Machine-learning estimates for known or invented materials (not calculations)

formula; functional; remark; DC dielectric constant
amorphous Ti79Hf21 oxynitride with 46% N; ML-r²SCAN; a learned potential made the glass; 34